Estimates for ideal, clean interfaces

{"compound": "CoSi2 (110)/Cu (111) interface", "method": "ML-predicted r2SCAN+rVV10", "remark": "this method has passed no lab check, and failed one on pairs that react", "interfacial work of separation [J/m²]": 3.2}
{"compound": "Na(110) on VSi-ended V3Si(001) (A15 structure)", "method": "ML-predicted r2SCAN+rVV10", "remark": "this method has passed no lab check, and failed one on pairs that react", "interfacial work of separation [J/m²]": 1.3}
{"compound": "MoN-terminated MoN (11−20)/Sr (111) interface", "method": "ML-predicted r2SCAN+rVV10", "remark": "this method has passed no lab check, and failed one on pairs that react", "interfacial work of separation [J/m²]": 2}
{"compound": "Fm-3m TiC(100) on Fm-3m NaCl(100)", "method": "ML-predicted r2SCAN+rVV10", "remark": "this method failed a lab check: work of separation", "interfacial work of separation [J/m²]": 0.3}
{"compound": "Hf2S (0001)/AgAlSe2 (101)", "method": "ML-predicted r2SCAN+rVV10", "remark": "this method failed a lab check: work of separation", "interfacial work of separation [J/m²]": 2.5}
{"compound": "P63/mmc La(0001) on Fm-3m HgF2(111)", "method": "ML-predicted r2SCAN+rVV10", "remark": "this method failed a lab check: work of separation", "interfacial work of separation [J/m²]": 6.4}
{"compound": "Fd-3m Lu2Ti2O7(100) on F-43m BeSe(100)", "method": "ML-predicted r2SCAN+rVV10", "interfacial work of separation [J/m²]": 1.2}
{"compound": "CoSi (100)/VNi3 (001)", "method": "ML-predicted r2SCAN+rVV10", "interfacial work of separation [J/m²]": 4.5}
{"compound": "AlInAs2 (100) [zincblende (110)]/BaWO4 (001)", "method": "ML-predicted r2SCAN+rVV10", "interfacial work of separation [J/m²]": 0.9}
{"compound": "Pm-3m ScAl3(111) on Pm-3m Ti3AlC(111)", "method": "ML-predicted r2SCAN+rVV10", "interfacial work of separation [J/m²]": 3.9}
{"compound": "Ni2B (101)/RhTe (10-11)", "method": "ML-predicted r2SCAN+rVV10", "interfacial work of separation [J/m²]": 3}
{"compound": "CrO2 (110)/PtO2 (010)", "method": "ML-predicted r2SCAN+rVV10", "remark": "this method failed a lab check: work of separation", "interfacial work of separation [J/m²]": 0.9}